Estimated by a model fitted to DFT

Q: What does ML-predicted r²SCAN+rVV10 give for a tetragonal Pd4S(100)/monoclinic Pb2O3(100) stack (remark: this method failed a lab check: work of separation)?
A: The separation work is 1.53 J/m^2.